Surrogate-model predictions

[ML-predicted HSE06 hybrid DFT] diamond (carbon), As-Cr pair (As(C)–Cr(i)): binding energy (positive if they attract) (between neutral defects) = 3.1 eV
[surrogate HSE06 hybrid DFT] monoclinic zirconium(IV) oxide, C-Mo pair (C(O)–Mo(Zr)): binding energy (positive if they attract) (between neutral defects) = 2.68 eV
[ML-HSE06 hybrid DFT] bixbyite In2O3 in Ia-3, As on In's site next to P on O's site: binding energy (positive if they attract) (As_In(+2) + P_O(+5) → As_In–P_O(+7)) = -1.61 eV
[ML-predicted HSE06 hybrid DFT] zinc-blende ZnS in F-43m, P on S's site next to Sr on Zn's site: binding energy (positive if they attract) (P_S(0) + Sr_Zn(0) → P_S–Sr_Zn(0)) = 0.22 eV